Estimated by a model fitted to DFT

YOF (0001)/Ta₃N₅ (001) stack | ML-estimated r2SCAN+rVV10 | interface separation energy: 0.89 J/m^2
NbAs (103)/Co₂AlSi₂ (0001) stack | ML-estimated r2SCAN+rVV10 | interface separation energy: 1.9 J/m^2